{"compound": "Al4Mo3WN4", "space_group": "C2/c", "method": "ML-DFT (r2SCAN)", "Debye temperature [K]": 644}
{"compound": "LaMnFe₄", "space_group": "F4̄3m", "method": "ML-DFT (r2SCAN)", "Debye temperature [K]": 235}
{"compound": "Sc₃Cr₄Fe₈Ge₆", "space_group": "Pnnm", "method": "ML-DFT (r2SCAN)", "Debye temperature [K]": 441}
{"compound": "Zr₂Ga₃Nb", "space_group": "R3̄m", "method": "ML-DFT (r2SCAN)", "Debye temperature [K]": 420}
{"compound": "MgGe4Te5", "space_group": "R-3m", "method": "ML-r²SCAN+rVV10", "Debye temperature [K]": 271}
{"compound": "Bi₂W₃O₁₂", "space_group": "P3̄c1", "method": "ML-r²SCAN+U", "Debye temperature [K]": 250}
{"compound": "Hf₁₂Th₂TaIn₉", "space_group": "R3m", "method": "ML-DFT (r2SCAN)", "Debye temperature [K]": 245}
{"compound": "Sr2La7YGe6", "space_group": "P4/nmm", "method": "ML-DFT (r2SCAN)", "Debye temperature [K]": 228}
{"compound": "TiV₁₂Mo₆", "space_group": "P1̄", "method": "ML-DFT (r2SCAN)", "Debye temperature [K]": 385}
{"compound": "Nb₂Ga₃Ge", "space_group": "Fmmm", "method": "ML-DFT (r2SCAN)", "Debye temperature [K]": 419}
{"compound": "Ga₂Ni₂₀Pt₁₀Au₃", "space_group": "Pm", "method": "ML-DFT (r2SCAN)", "Debye temperature [K]": 326}
{"compound": "V₂SiAsPIr", "space_group": "P3̄m1", "method": "ML-DFT (r2SCAN)", "Debye temperature [K]": 439}
{"compound": "Y₂Al₃Sn₄", "space_group": "Cmce", "method": "ML-DFT (r2SCAN)", "Debye temperature [K]": 256}
{"compound": "IrV₃(PO₄)₆", "space_group": "R3", "method": "ML-DFT (r2SCAN)", "Debye temperature [K]": 509}
{"compound": "Sc₃Ir₇B₄", "space_group": "C2/m", "method": "ML-DFT (r2SCAN)", "Debye temperature [K]": 427}
{"compound": "La2IrB10", "space_group": "P4/mmm", "method": "ML-DFT (r2SCAN)", "Debye temperature [K]": 698}
{"compound": "Cs₂CdInAu", "space_group": "P4̄2m", "method": "ML-r²SCAN+rVV10", "Debye temperature [K]": 102}
{"compound": "Sr2PdPtN", "space_group": "P4/mmm", "method": "ML-DFT (r2SCAN)", "Debye temperature [K]": 264}
{"compound": "RhPdAl₆", "space_group": "P4/mmm", "method": "ML-DFT (r2SCAN)", "Debye temperature [K]": 457}
{"compound": "VW₃Pd₄", "space_group": "P4₂/m", "method": "ML-DFT (r2SCAN)", "Debye temperature [K]": 354}
{"compound": "TiCuAl2", "space_group": "P4/mmm", "method": "ML-DFT (r2SCAN)", "Debye temperature [K]": 566}
{"compound": "Rh₂IrAgGa₄", "space_group": "Amm2", "method": "ML-DFT (r2SCAN)", "Debye temperature [K]": 302}
{"compound": "Ca₉Zr₇Nb₇Ag₅N₁₄", "space_group": "P3m1", "method": "ML-DFT (r2SCAN)", "Debye temperature [K]": 453}
{"compound": "La₂NiCu₃", "space_group": "Pmm2", "method": "ML-DFT (r2SCAN)", "Debye temperature [K]": 165}
{"compound": "Mg₅OSe₄", "space_group": "I4", "method": "ML-r²SCAN+rVV10", "Debye temperature [K]": 421}
{"compound": "HfSc₂NbFe₂", "space_group": "Amm2", "method": "ML-DFT (r2SCAN)", "Debye temperature [K]": 309}
{"compound": "Y₂Mg₃Re₂Zn", "space_group": "Cm", "method": "ML-DFT (r2SCAN)", "Debye temperature [K]": 279}
{"compound": "Mn3AgN", "space_group": "Cmcm", "method": "ML-DFT (r2SCAN)", "Debye temperature [K]": 434}
{"compound": "La₂MnRh₂", "space_group": "Immm", "method": "ML-DFT (r2SCAN)", "Debye temperature [K]": 170}
{"compound": "Mg₄Al₃GaCo₄Rh₄", "space_group": "Immm", "method": "ML-DFT (r2SCAN)", "Debye temperature [K]": 469}
{"compound": "HfZrGe", "space_group": "Cmcm", "method": "ML-DFT (r2SCAN)", "Debye temperature [K]": 346}
{"compound": "TiSrBi", "space_group": "Pnma", "method": "ML-r²SCAN+rVV10", "Debye temperature [K]": 222}